Surrogate-model predictions

a Cmcm NbB(010)/Pm-3m Ni₃Ge(100) stack was studied in ML-predicted r2SCAN+rVV10, where its work of separation (WoS) equals 5.31 J m-2.

Within ML-predicted r2SCAN+rVV10, a Pm-3m YB₆(110)/F-43m VFeSb(110) stack (remark: this method failed a lab check: work of separation) is found to have a work of separation (WoS) of 3.67 J m-2.

an I4/mmm WSi₂(001)/I4/mmm Pr₂O₂Te(101) stack was studied in ML-predicted r2SCAN+rVV10 (remark: this method failed a lab check: work of separation), where its work of separation (WoS) equals 1.11 J m-2.

a P6/mmm YCo₅(10-10)/Pm-3m Cu₃Au(100) stack was studied in ML-predicted r2SCAN+rVV10, where its work of separation (WoS) equals 3.64 J m-2.